Learned estimates of DFT results for materials that may not exist.

Calculations on Li3Mg3Fe9Au3S12O8 [I-4m2] with ML-r2SCAN+U yield a heat of formation of -1.20 eV/atom.
With ML-r2SCAN, we obtain for MnZnNi$_{5}$P$_{3}$ [C2/m, No. 12] a Drude plasma frequency of 2.57 eV.
Calculations on a-Nb$_{0.74}$Si$_{0.26}$O$_{x}$ with ML-r2SCAN+rVV10 (remark: a learned potential made the glass) yield an E$_{form}$ of -2.86 eV/atom.
Calculations on LiPF$_{6}$ [R-3, No. 148] with ML-HSE06 yield a predicted energy gap of 10.38 eV.
With ML-r2SCAN+rVV10 with HSE06 band edges, we obtain for Mo(110) on Al2SiO5(001) (andalusite structure) a Schottky barrier to the conduction band of 3.23 eV.
Calculations on SrSeSb$_{2}$ [P4/nmm, No. 129] with ML-r2SCAN+rVV10 yield a shear modulus μ of 23.3 GPa.
With ML-r2SCAN+rVV10, we obtain for amorphous Hf41Ta37B22 oxynitride with 8% N (remark: a learned potential made the glass) a density of 7.65 g/cc.
With ML-r2SCAN, we obtain for Ca$_{6}$In$_{6}$Sn$_{4}$PtRh [F-43m, No. 216] a heat of formation of -0.63 eV/atom.